Surrogate-model predictions for materials that may not exist (not simulated directly)

According to ML-r²SCAN, a (210)-oriented surface of ordered Hg0.2Cd0.8Te in I-4 has an IP of 5.46 eV.